Rough figures, taken from calculations and perturbed at random.

In the approximate r2SCAN description of diffusion of the Si_Ta-V_Ta complex in bcc elemental tantalum (Im-3m), the activation energy for diffusion is 3.35 eV.
Within approximate r2SCAN, the activation energy for diffusion for diffusion of the Pt_Ti-V_Ti complex in hcp titanium (P6_3/mmc) comes to about 3.35 eV.
Entry for Ti migration by the vacancy mechanism in Rh (Fm-3m, fcc, on Rh's site, paired with a vacancy of Rh): approximate r2SCAN activation energy for diffusion = about 3.37 eV.
The approximate r2SCAN data give the activation energy for diffusion for diffusion of the Re_Co-V_Co complex in hcp cobalt metal (P6_3/mmc) as 2.29 eV.
Based on approximate r2SCAN, the activation energy for diffusion for Ga migration by the vacancy mechanism in Cu (Fm-3m, fcc, on Cu's site, paired with a vacancy of Cu) is estimated at 1.80 eV.
When Pt migration by the vacancy mechanism in Ru (P63/mmc, hcp, on Ru's site, paired with a vacancy of Ru) is treated with approximate r2SCAN, the activation energy for diffusion is about 5.1 eV.
In the approximate r2SCAN description of diffusion of the Ti_W-V_W complex in bcc wolfram (Im-3m), the activation energy for diffusion is about 5.0 eV.
For diffusion of the Nb_Ag-V_Ag complex in fcc metallic silver (Fm-3m), the activation energy for diffusion at the approximate r2SCAN level of theory is 1.81 eV.
Within approximate r2SCAN, the activation energy for diffusion for Ru migration by the vacancy mechanism in Ag (Fm-3m, fcc, on Ag's site, paired with a vacancy of Ag) comes to about 2.06 eV.
Using approximate r2SCAN, we find that the activation energy for diffusion for diffusion of the Cu_Au-V_Au complex in fcc gold (Fm-3m) is about 0.83 eV.
Applied to Ru migration by the vacancy mechanism in Al (Fm-3m, fcc, on Al's site, paired with a vacancy of Al), approximate r2SCAN gives the activation energy for diffusion as about 2.81 eV.
Applied to vacancy-mediated vanadium diffusion on the ruthenium sublattice in hcp elemental ruthenium (P6_3/mmc), approximate r2SCAN gives the activation energy for diffusion as 4.5 eV.
At the approximate r2SCAN level, the activation energy for diffusion for diffusion of the Ga_Nb-V_Nb complex in bcc columbium (Im-3m) is about 3.33 eV.
In the approximate r2SCAN description of diffusion of the Zr_Pt-V_Pt complex in fcc platinum (Fm-3m), the activation energy for diffusion is about 2.22 eV.
The activation energy for diffusion for diffusion of the Al_Ta-V_Ta complex in bcc elemental tantalum (Im-3m), according to approximate r2SCAN, is 3.5 eV.
With exchange and correlation described by approximate r2SCAN, the activation energy for diffusion for diffusion of the Si_Ru-V_Ru complex in hcp elemental ruthenium (P6_3/mmc) is about 4.11 eV.
